Approximate values from a learned model for real and hypothetical materials (not first-principles results)

We ran ML-r²SCAN on tetragonal Sr2LaAl2O7 (I4/mmm) and found that its real permittivity ε′ at 633 nm is 1.7. When MgCo4Zn11 (P2/m) is calculated with ML-r²SCAN, the real permittivity ε′ at 633 nm is 2.6. We ran ML-r²SCAN on Hf13Ta13Ti2C14 (P3) and found that its real permittivity ε′ at 633 nm is 4.4. We ran ML-r²SCAN on hexagonal Y9Ga4Si2Ni6 (P-6m2) and found that its real permittivity ε′ at 633 nm is -0.9. We ran ML-r²SCAN on BaCo5P2 (Immm) and found that its real permittivity ε′ at 633 nm is -3.2. We ran ML-r²SCAN on tetragonal Ru2AlGa (P4/mmm) and found that its real permittivity ε′ at 633 nm is -1.7. When orthorhombic Lu12ZrInCu5Pt5 (Immm) is calculated with ML-r²SCAN, the real permittivity ε′ at 633 nm is -4.1. When Ti3Te (Cmce) is calculated with ML-r²SCAN, the real permittivity ε′ at 633 nm is 0.5. We ran ML-r²SCAN on monoclinic Sn4Ir2Cu (C2/m) and found that its real permittivity ε′ at 633 nm is 0.6. We ran ML-r²SCAN on YPdTl (P-62m) and found that its real permittivity ε′ at 633 nm is 1.1. We ran ML-r²SCAN on ZnSn3Al3 (Ima2) and found that its real permittivity ε′ at 633 nm is -23.1. We ran ML-r²SCAN on orthorhombic Ru2PtSn2 (Pnma) and found that its real permittivity ε′ at 633 nm is 0.8. We ran ML-r²SCAN on cubic GaNbFe2 (Fm-3m) and found that its real permittivity ε′ at 633 nm is 6.6. We ran ML-r²SCAN on Ta4MnSnGeSb (P-6) and found that its real permittivity ε′ at 633 nm is 4.4. We ran ML-r²SCAN on monoclinic Zr2Ag2Sn (P2/m) and found that its real permittivity ε′ at 633 nm is 1.6. When orthorhombic MgAg2GeTe4 (I222) is calculated with ML-r2SCAN+rVV10, the real permittivity ε′ at 633 nm is 8.7.